Machine-learning estimates, not calculations

{"formula": "α-quartz SiO2", "case": "Fe interstitial beside a vacant Si site", "xc": "surrogate HSE06", "energy released by the reaction v_Si(-4) + Fe_i(0) → v_Si–Fe_i(-4) [eV]": 2.02}
{"formula": "wurtzite GaN", "case": "Y at a site normally held by Ga and one Mg atom in place of a host Ga atom on neighbouring sites", "xc": "ML-HSE06", "energy lowering upon pairing, Mg_Ga(0) + Y_Ga(0) → Mg_Ga–Y_Ga(0) [eV]": 0.08}
{"formula": "4H-SiC", "case": "As on Si's site next to interstitial Co", "xc": "surrogate HSE06", "binding energy associated with As_Si(+1) + Co_i(0) → As_Si–Co_i(+1) [eV]": 0.11}
{"formula": "α-SnO", "sg": "P4/nmm", "case": "Cl_O-Cl_O complex", "xc": "ML-HSE06", "binding energy (positive if they attract) (Cl_O(+1) + Cl_O(+1) → Cl_O–Cl_O(+2)) [eV]": -0.13}
{"formula": "rutile GeO2", "case": "first-neighbour pair formed by Mn at an interstitial site and one Si atom in place of a host Ge atom", "xc": "ML-predicted HSE06", "binding energy (Fermi level at the conduction band's bottom) [eV]": 0.17}
{"formula": "monoclinic HfO2", "sg": "P21/c", "case": "Mg_Hf-Na_i pair", "xc": "surrogate HSE06", "binding energy (positive if they attract) (Mg_Hf(0) + Na_i(+1) → Mg_Hf–Na_i(+1)) [eV]": 0.57}
{"formula": "zinc-blende ZnSe", "case": "C_Se-Ga_Zn complex", "xc": "ML-estimated HSE06", "binding energy associated with C_Se(-1) + Ga_Zn(+1) → C_Se–Ga_Zn(0) [eV]": 0.87}
{"formula": "zinc-blende ZnTe", "case": "Na interstitial immediately neighbouring the Nb_Zn substitutional defect", "xc": "ML-HSE06", "binding energy evaluated at the conduction band's bottom [eV]": 0.56}
{"formula": "sapphire (Al2O3)", "case": "complex of P on the O site and a Mn_i interstitial", "xc": "ML-predicted HSE06", "Fermi-level-dependent binding energy at the conduction band's bottom [eV]": 0.31}
{"formula": "HfZrO4", "sg": "Pc", "case": "Y_Hf-V_Hf pair, an ordered alloy", "xc": "ML-HSE06", "binding energy (positive if they attract) (between neutral defects) [eV]": 0.86}
{"formula": "bixbyite In2O3", "sg": "Ia-3", "case": "O_i interstitial beside an As atom occupying an In site", "xc": "ML-predicted HSE06", "binding energy evaluated at the conduction band's bottom [eV]": 1.61}
{"formula": "rock-salt MgO", "case": "complex of Nb substituting for Mg and an Y atom occupying a Mg site", "xc": "estimated HSE06", "complex binding energy for total charge -1 [eV]": 0.91}
{"formula": "diamond", "case": "N_C-Cl_i complex", "xc": "ML-estimated HSE06", "association energy for N_C(0) + Cl_i(0) → N_C–Cl_i(0) [eV]": 3.5}
{"formula": "monoclinic ZrO2", "case": "nearest-neighbor pair of Sr in place of one Zr atom and substitutional B on the Zr sublattice", "xc": "surrogate HSE06", "binding energy of the complex formed via B_Zr(0) + Sr_Zr(0) → B_Zr–Sr_Zr(0) [eV]": 1.81}
{"formula": "β-Ga2O3", "case": "nearest-neighbour pair of a single Be interstitial and interstitial H", "xc": "ML-estimated HSE06", "complex binding energy, Be_i(0) + H_i(+1) → Be_i–H_i(+1) [eV]": 0.45}
{"formula": "B4 ZnO", "case": "B on the Zn sublattice as a nearest neighbour of the Be interstitial", "xc": "surrogate HSE06", "stabilization energy of the pair in B_Zn(+1) + Be_i(+2) + 2 e⁻ → B_Zn–Be_i(+1) [eV]": 0.2}